{"compound": "interface of Si0.6875Ge0.3125 with Si0.34375Ge0.65625 on a (001) Si0.75Ge0.25 substrate", "method": "ML-HSE06 with spin–orbit coupling", "remark": "this method failed a lab check", "band offset CBM(Si0.34375Ge0.65625) − CBM(Si0.6875Ge0.3125) [eV]": 0.15}